Machine-learning estimates, not calculations

tetrapalladium sulfide (110)/strontium selenide (100) was studied in ML-estimated r2SCAN+rVV10 (remark: this method failed a lab check: work of separation), where its ideal work of separation equals 1.49 J/m^2.
Within ML-estimated r2SCAN+rVV10, Cmce CoGe2(110) on R-3m RbDyO2(10-14) (remark: this method failed a lab check: work of separation) is found to have an ideal work of separation of 0.98 J/m^2.
Ta₄AlC₃ (0001)/Li₂PdO₂ (001) was studied in ML-estimated r2SCAN+rVV10 (remark: this method failed a lab check: work of separation), where its ideal work of separation equals 2.7 J/m^2.
Within ML-estimated r2SCAN+rVV10, Co₂Al₉ (101)/IrGe₄ (0001) is found to have an ideal work of separation of 2.69 J/m^2.
dititanium carbide (110)/sodium bifluoride (01-12) was studied in ML-estimated r2SCAN+rVV10 (remark: this method failed a lab check: work of separation), where its ideal work of separation equals 1.57 J/m^2.
Within ML-estimated r2SCAN+rVV10, lead (100)/aluminum phosphide (110) (remark: this method failed a lab check: work of separation) is found to have an ideal work of separation of 0.65 J/m^2.
aluminum diboride (10-11)/sodium selenide (111) was studied in ML-estimated r2SCAN+rVV10 (remark: this method failed a lab check: work of separation), where its ideal work of separation equals 0.71 J/m^2.
potassium (110)/tantalum carbide (100) was studied in ML-estimated r2SCAN+rVV10, where its ideal work of separation equals 0.74 J/m^2.
Within ML-estimated r2SCAN+rVV10, Cmcm Fe3Al2Si4(010) on I4/mmm Bi2O2Te(103) (remark: this method failed a lab check: work of separation) is found to have an ideal work of separation of 1.85 J/m^2.
Sn(100) on NbC(110) (rock salt structure) was studied in ML-estimated r2SCAN+rVV10 (remark: this method has passed no lab check, and failed one on pairs that react), where its ideal work of separation equals 2.27 J/m^2.
Within ML-estimated r2SCAN+rVV10, VRh₃ (100)/Ru₄Si₃ (001) is found to have an ideal work of separation of 5.04 J/m^2.
Within ML-estimated r2SCAN+rVV10, a CuZn (110)/Ti-terminated 211 MAX-structured Ti₂AlN (0001) stack (remark: this method has passed no lab check, and failed one on pairs that react) is found to have an ideal work of separation of 4.18 J/m^2.
Within ML-estimated r2SCAN+rVV10, CuAu (110)/diiridium phosphide (100) is found to have an ideal work of separation of 3.54 J/m^2.
Cu₃Sn (100)/lead sulfide (110) was studied in ML-estimated r2SCAN+rVV10 (remark: this method failed a lab check: work of separation), where its ideal work of separation equals 0.81 J/m^2.
Fm-3m Pt(111) on Fm-3m BaSe(100) was studied in ML-estimated r2SCAN+rVV10 (remark: this method failed a lab check: work of separation), where its ideal work of separation equals 1.42 J/m^2.
I41/amd In2S3(001) on I-42m Cu2WS4(001) was studied in ML-estimated r2SCAN+rVV10, where its ideal work of separation equals 0.34 J/m^2.
MgPd (100)/Ni₃Ge (100) was studied in ML-estimated r2SCAN+rVV10, where its ideal work of separation equals 3.49 J/m^2.
LiGa (111)/molybdenum phosphide (0001) was studied in ML-estimated r2SCAN+rVV10, where its ideal work of separation equals 2.51 J/m^2.
Within ML-estimated r2SCAN+rVV10, P63/mmc Co(0001) on P63/mmc Hf(0001) is found to have an ideal work of separation of 4.68 J/m^2.
Within ML-estimated r2SCAN+rVV10, IrGe₄ (0001)/zinc germanium phosphide (101) (remark: this method failed a lab check: work of separation) is found to have an ideal work of separation of 1.63 J/m^2.
Amm2 BaTiO3(010) on Pm-3m CsPbF3(110) was studied in ML-estimated r2SCAN+rVV10, where its ideal work of separation equals 0.87 J/m^2.
copper dialuminide (110)/CaMg₂Bi₂ (10-11) was studied in ML-estimated r2SCAN+rVV10 (remark: this method failed a lab check: work of separation), where its ideal work of separation equals 1.06 J/m^2.
Within ML-estimated r2SCAN+rVV10, Pnma NiGe(001) on P3121 GeO2(10-11) (remark: this method failed a lab check: work of separation) is found to have an ideal work of separation of 1.54 J/m^2.
Within ML-estimated r2SCAN+rVV10, Hf₅Te₄ (100)/lithium triborate (100) (remark: this method failed a lab check: work of separation) is found to have an ideal work of separation of 0.9 J/m^2.